Output of a DFT surrogate for possibly hypothetical materials (not simulated directly)

ML-r²SCAN predicts that a neutral Ni vacancy in Hf4NiPt3 (Pm) (Ni-rich) has a defect formation energy of 2.0 eV.
ML-r²SCAN gives a neutral potassium vacancy in KPbP3O9 (P-1, triclinic) (K-rich conditions) a defect formation energy of 6.0 eV.
ML-r²SCAN gives a neutral dysprosium vacancy in Dy3Si3O10F (P21/c, monoclinic) (Dy-rich conditions) a defect formation energy of 15.7 eV.
ML-r²SCAN gives a neutral manganese vacancy in MnMg2 (Pnma, orthorhombic) (Mn-rich conditions) a defect formation energy of 0.8 eV.
ML-HSE predicts that a neutral oxygen vacancy in NaBiO2 (R-3m, rhombohedral) (O-rich conditions) has a defect formation energy of 3.3 eV.
ML-r²SCAN predicts that a neutral Rh vacancy in Gd2TeIrRh6 (P3m1) (Rh-rich) has a defect formation energy of 0.8 eV.
ML-r²SCAN gives a neutral oxygen vacancy in Sr3PbB2Ta2O12 (R-3, rhombohedral) (O-rich conditions) a defect formation energy of 6.1 eV.
ML-r²SCAN gives a neutral yttrium vacancy in Y2CuB2 (Cmmm, orthorhombic) (Y-rich conditions) a defect formation energy of 3.0 eV.
ML-r²SCAN+rVV10 gives a neutral selenium vacancy in CdSe (cadmium selenide) (P63mc, hexagonal) (Se-rich conditions) a defect formation energy of 3.0 eV.
ML-r²SCAN predicts that a neutral zinc vacancy in Si6Zn5 (C2/c, monoclinic) (Zn-rich conditions) has a defect formation energy of 1.2 eV.
ML-r²SCAN predicts that a neutral niobium vacancy in NbAl3 (niobium trialuminide) (R-3m, rhombohedral) (Nb-rich conditions) has a defect formation energy of 2.4 eV.
ML-r²SCAN predicts that a neutral nitrogen vacancy in C8H18N2NiS2 (Pc, monoclinic) (N-rich conditions) has a defect formation energy of 2.2 eV.
ML-r²SCAN+rVV10 gives a neutral tellurium vacancy in V6Ag3Te8S4 (P63mc, hexagonal) (Te-rich conditions) a defect formation energy of 1.2 eV.
ML-r²SCAN predicts that a neutral Ga vacancy in MgRuGa2 (Cmcm) (Ga-rich) has a defect formation energy of 1.7 eV.
ML-r²SCAN+rVV10 predicts that a neutral oxygen vacancy in Nb3MnO6 (P6322, hexagonal) (O-rich conditions) has a defect formation energy of 5.4 eV.
ML-r²SCAN+U gives a neutral yttrium vacancy in YUO3 (Pnma, orthorhombic) (Y-rich conditions) a defect formation energy of 3.9 eV.